## ZnSiAsP (space group Cc, no. 9), vacant phosphorus site (VP)
ML-DD-RSH-CAM results
remark: further charges may be stable
donor level (+1/0) above Ev: 0.77 eV

## BiGaTeO6 (space group P312, no. 149), silicon substitutional on gallium (SiGa)
ML-HSE06 results
remark: further charges may be stable
donor level (+1/0) above Ev: 3.02 eV

## MgGeAs2 (space group I-42d), S on As's site
ML-HSE06 results
remark: further charges may be stable
donor level (+1/0) above Ev: 0.97 eV

## CsW(O2)F5 (space group C2, no. 5), vacant fluorine site (VF)
ML-r2SCAN with HSE06 band edges results
remark: further charges may be stable
donor level (+1/0) above Ev: 2.45 eV

## BaAg2O2 (space group I4_1/amd, no. 141), fluorine substitutional on oxygen (FO)
ML-r2SCAN with HSE06 band edges results
remark: further charges may be stable
donor level (+1/0) above Ev: 2.13 eV

## ordered Mg0.25Cd0.75Se (space group I-42m, no. 121), interstitial cadmium (Cd_i)
ML-r2SCAN with HSE06 band edges results
remark: further charges may be stable
donor level (+1/0) above Ev: 2.00 eV

## Mg2GeO4 (space group Fd-3m), S on O's site
ML-r2SCAN with HSE06 band edges results
remark: further charges may be stable
donor level (+1/0) above Ev: 1.60 eV

## Na2PtSe2 (space group Cmc2_1, no. 36), fluorine substitutional on selenium (FSe)
ML-HSE06 results
remark: further charges may be stable
donor level (+1/0) above Ev: 0.78 eV

## Bi2Se3 (space group Pnma, no. 62), magnesium substitutional on bismuth (MgBi)
ML-r2SCAN+rVV10 with HSE06 band edges results
remark: further charges may be stable
donor level (+1/0) above Ev: 0.39 eV

## Mg2TiO4 (space group P3_112, no. 151), chlorine substitutional on oxygen (ClO)
ML-r2SCAN with HSE06 band edges results
remark: further charges may be stable
donor level (+1/0) above Ev: 4.04 eV

## Ca2TiO4 (space group Pnma, no. 62), chlorine substitutional on oxygen (ClO)
ML-r2SCAN with HSE06 band edges results
remark: further charges may be stable
donor level (+1/0) above Ev: 4.31 eV

## CdS (space group F-43m, no. 216), yttrium substitutional on cadmium (YCd)
ML-HSE06 results
remark: further charges may be stable
donor level (+1/0) above Ev: 2.08 eV

## BN (space group Fm-3m, no. 225), oxygen substitutional on nitrogen (ON)
ML-r2SCAN with HSE06 band edges results
remark: further charges may be stable
donor level (+1/0) above Ev: 4.58 eV

## Ba3CdNb2O9 (space group P-3m1, no. 164), nitrogen substitutional on oxygen (NO)
ML-r2SCAN with HSE06 band edges results
remark: further charges may be stable
donor level (+1/0) above Ev: 1.54 eV

## CdV2O6 (space group C2/m, no. 12), thallium substitutional on cadmium (Tl_Cd)
ML-r2SCAN with HSE06 band edges results
remark: further charges may be stable
donor level (+1/0) above Ev: 2.52 eV

## In2WN4 (space group R-3, no. 148), vacant nitrogen site (VN)
ML-DD-RSH-CAM results
remark: further charges may be stable
donor level (+1/0) above Ev: 2.63 eV

## La3Ga5O12 (space group Ia-3d, no. 230), interstitial oxygen (O_i)
ML-HSE06 results
remark: further charges may be stable
donor level (+1/0) above Ev: 1.02 eV

## spinel AgIn5S8, titanium substitutional on indium (TiIn)
ML-r2SCAN with HSE06 band edges results
remark: further charges may be stable
donor level (+1/0) above Ev: 0.91 eV

## Cu2MgO4 (space group I4_1/a, no. 88), fluorine substitutional on oxygen (FO)
ML-HSE06 results
remark: further charges may be stable
donor level (+1/0) above Ev: 1.29 eV

## TeO2 (space group Pbca, no. 61), nitrogen substitutional on oxygen (NO)
ML-HSE06 results
remark: further charges may be stable
donor level (+1/0) above Ev: 0.83 eV

## ZnGeO3 (space group R-3), interstitial O
ML-r2SCAN with HSE06 band edges results
remark: further charges may be stable
donor level (+1/0) above Ev: 1.34 eV

## Pb(OH)Cl (space group C2/m), F on O's site
ML-r2SCAN+rVV10 with HSE06 band edges results
remark: further charges may be stable
donor level (+1/0) above Ev: 3.04 eV

## Te2SO7 (space group Pmn2_1, no. 31), antimony substitutional on tellurium (SbTe)
ML-DD-RSH-CAM results
remark: further charges may be stable
donor level (+1/0) above Ev: 1.95 eV

## C4H6LiN3 (space group P2), N vacancy
ML-HSE06 results
remark: further charges may be stable
donor level (+1/0) above Ev: 2.34 eV